Machine-learning estimates, not calculations

bixbyite Y2O3, P on Y's site next to a vacancy of O | ML-predicted HSE06 (remark: shallow levels aren't counted) | ε(-2/-3) above the valence band maximum: 5.04 eV
monoclinic HfO2, 1NN complex of one Li atom in an interstitial position with the F_i defect | ML-HSE06 | binding energy of the neutral pair: 4.83 eV
zinc-blende BAs, F_As-K_B complex | ML-predicted HSE06 | defect-pair binding energy for F_As(0) + K_B(0) → F_As–K_B(0): 3.84 eV
bulk 2H-MoS2, interstitial In with charge +3 | ML-r2SCAN | migration enthalpy: 1.31 eV
wurtzite AlN [P63mc], Si on Al's site next to interstitial Co | estimated HSE06 (remark: shallow levels aren't counted) | +2/+1 level below the conduction band minimum: 1.82 eV
hafnon, HfSiO4, Lu on Si's site next to P on Hf's site | surrogate HSE06 | binding energy (positive if they attract) (between neutral defects): 5.18 eV
rutile GeO2, Cl_O-P_Ge pair | ML-HSE06 | association energy for Cl_O(+1) + P_Ge(+1) → Cl_O–P_Ge(+2): -0.45 eV
ZB GaAs, single Ag atom replacing Ga immediately neighbouring Be on the Ga sublattice | ML-estimated HSE06 (remark: shallow levels aren't counted) | transition level above valence band (0/-1): 0.12 eV
monoclinic ZrO2 [P21/c], single Y atom replacing Zr and a single C atom replacing Zr on neighbouring sites | ML-predicted HSE06 | binding energy associated with C_Zr(-2) + Y_Zr(-1) → C_Zr–Y_Zr(-3): 0.01 eV
beta-Ga2O3 [C2/m], interstitial Li next to one Be atom in an interstitial position | surrogate HSE06 | binding energy (positive if they attract) (Be_i(+2) + Li_i(+1) → Be_i–Li_i(+3)): -0.56 eV
orthorhombic Si2N2O, Sr substituting for Si and a vacancy on the Si sublattice side by side | ML-estimated HSE06 (remark: shallow levels aren't counted) | -1/-2 ionization level above the VBM: 3.11 eV
hexagonal La2O3, interstitial N atom with one W atom in place of a host La atom as its nearest neighbour | surrogate HSE06 | binding energy of the neutral pair: 2.72 eV
β-Si3N4 [P63/m], P_Si substitutional defect next to one Zr atom in place of a host Si atom | ML-estimated HSE06 | binding energy in the neutral charge state: 1.32 eV
Sc2O3, Hf_int with charge +2, bixbyite | ML-r2SCAN | migration barrier: 2.24 eV
ZrSiO4 [I41/amd], W on the Si site beside Mo at a Zr site | ML-HSE06 | complex binding energy with E_F at mid-gap: 0.06 eV
zinc-blende AlAs, +2 state of Zn atom at an interstitial site | ML-predicted HSE06 | diffusion barrier: 0.57 eV
4H-SiC, 1NN complex of the C vacancy with P substituting for Si | estimated HSE06 | defect-pair binding energy for P_Si(+1) + v_C(-1) → P_Si–v_C(0): 1.98 eV
ZnS [F-43m], interstitially diffusing Sc [+3], zinc-blende | ML-estimated r2SCAN | migration barrier: 1.4 eV
alpha-Al2O3 [R-3c], Cl on O's site next to Fe on Al's site | ML-predicted HSE06 | binding energy (positive if they attract) (Cl_O(-1) + Fe_Al(-2) → Cl_O–Fe_Al(-3)): 1.24 eV
silicon-I, vanadium in an interstitial position paired with iron in an interstitial position | ML-predicted HSE | association energy for Fe<sub>i</sub><sup>0</sup> + vanadium<sub>i</sub><sup>0</sup> ⇌ (Fe<sub>i</sub>-vanadium<sub>i</sub>)<sup>0</sup> (energy released on pairing): 0.74 eV
wurtzite GaN, S at a site normally held by N directly beside one Lu atom in place of a host Ga atom | ML-estimated HSE06 | pair binding energy for a Fermi level at mid-gap: -0.16 eV
Hf0.5Zr0.5O2 in hafnia's polar orthorhombic form, with Hf and Zr in alternate (001) planes, Lu_Hf-Co_i pair | ML-HSE06 | binding energy (positive if they attract) (Lu_Hf(-1) + Co_i(+1) → Lu_Hf–Co_i(0)): 0.3 eV
Y3Al5O12 [Ia-3d], mobile interstitial Ga in charge state +3, garnet | estimated r2SCAN | migration barrier: 0.77 eV
rock-salt MgO, B_Mg-V_Mg pair in the -1 charge state | ML-r2SCAN | migration enthalpy: 2.24 eV